However they are worded, all statements below give machine-learned estimates of the named method's results, not calculations or measurements. Some random noise has been added.

This section concerns Co(0001)/sinoite-type Si2N2O(110) with Si at 10.6 atoms per nm² between film and substrate (remark: not checked against measurements), whose relaxed adhesion energy (work per area to split the interface, minimized over which surface keeps the impurity) in surrogate r2SCAN is about 1.7 J/m².
For a system consisting of the Br_Si substitutional defect directly beside a single Zn interstitial in SiGe, the surrogate HSE06 binding energy (neutral pair relative to its separate neutral parts, positive if bound) is 2.29 eV.
For a layer of Sn(100) on a substrate of C40-type TaSi2(10-11) with F at 9.0 atoms per nm² sandwiched between them (remark: not checked against measurements), surrogate r2SCAN gives the relaxed separation work (lower of the values for leaving the impurity on the film or on the substrate) as 0.3 J/m2.
Within the surrogate r2SCAN approximation, the relaxed work of adhesion for Cu(111) on aluminium diboride-type MgB2(10-11) with 1.3e15 atoms/cm² of B between them (remark: not checked against measurements) takes the value 2.29 J/m².
The surrogate r2SCAN+rVV10 relaxed work of adhesion for a layer of In(101) on a substrate of Al-ended γ-LiAlO2-type LiAlO2(101) with O at a dose of 9.6e14 cm^-2 sandwiched between them (remark: this method failed a lab check: a work of adhesion's change between two substrates) is about 2.3 J/m².
Note on one B atom in an interstitial position directly beside As occupying one O site in ZrO2 (P21/c): association energy (energy released on pairing, with all species neutral) with surrogate HSE06 is 3.0 eV.
